Neural-network predictions for materials that may not exist (not simulated directly):

With ML-rev-vdW-DF2, we obtain for PdSiSe3 in P4/m, no. 83 an estimated bandgap energy of 0.8 eV.
With ML-r²SCAN, we obtain for Y3Sc3In2Te12 in Fdd2, no. 43 an estimated bandgap energy of 0.8 eV.
Calculations on SrPbYTaO6 in P42/n, no. 86 with ML-r²SCAN yield an estimated bandgap energy of 3.4 eV.
With ML-r²SCAN, we obtain for Re3Ru2OsSi9 in P-62m, no. 189 an estimated bandgap energy of 0.0 eV.
With ML-r²SCAN, we obtain for TlSr3FeF6 in R-3c an estimated bandgap energy of 0.6 eV.
With ML-r²SCAN, we obtain for Nb9Al2Sn2Ge2Pd9 in C2/m, no. 12 an estimated bandgap energy of 0.0 eV.
With ML-r²SCAN, we obtain for La3Ge in P42/n an estimated bandgap energy of 0.0 eV.
Calculations on RaCuLaS3 in Cmcm, no. 63 with ML-r²SCAN yield an estimated bandgap energy of 1.7 eV.
With ML-r²SCAN, we obtain for Bi2Mg4O9 in R-3c, no. 167 an estimated bandgap energy of 1.8 eV.
Calculations on Li2Te4W4O25 in C2/c, no. 15 with ML-r²SCAN yield an estimated bandgap energy of 2.5 eV.
With ML-r2SCAN+rVV10, we obtain for Ba4SiGeTe2Se2S4 in Pm an estimated bandgap energy of 1.6 eV.
Calculations on Ir3Al2Te in P4/nmm, no. 129 with ML-r²SCAN yield an estimated bandgap energy of 0.0 eV.